Surrogate-model predictions

Q: What does estimated HSE06 give for magnesium on the hafnium site next to interstitial cobalt in HfO2 in Pca21 (remark: shallow levels aren't counted)?
A: The transition level above valence band (-1/-2) is 4.8 eV.